Q: What does ML-r2SCAN meta-GGA give for monoclinic CdAs2PtSe4O4 (C2/m, monoclinic)?
A: The m_h is 1.26 m0.

Q: What does ML-r2SCAN+U give for Ac9Ir3O16 (P-1)?
A: The m_h is 3.7 m0.

Q: What does ML-r2SCAN+rVV10 give for orthorhombic FrY2AuBr3Cl3 (P2_12_12_1, orthorhombic)?
A: The m_h is 5.0 m0.

Q: What does ML-r2SCAN meta-GGA give for monoclinic C8H8ClNO2 (P2_1, monoclinic)?
A: The m_h is 8.3 m0.